Rough figures, taken from calculations and perturbed at random

approximate HSE06 run on monoclinic HfO2 (P21/c), Si_Hf-V_O complex (remark: some electrons of Si_Hf(-2) may be the host's own) finished: defect-pair binding energy for Si_Hf(-2) + v_O(0) → Si_Hf–v_O(-2) = 0.81 eV